Q: What does ML-r2SCAN+rVV10 with HSE06 band edges give for a N substitutional on S (NS) in ordered Hg₀.₄₃₇₅Cd₀.₀₆₂₅Zn₀.₅S in P1 (remark: further charges may be stable)?
A: The (+/0) level relative to the valence band maximum is 0.26 eV.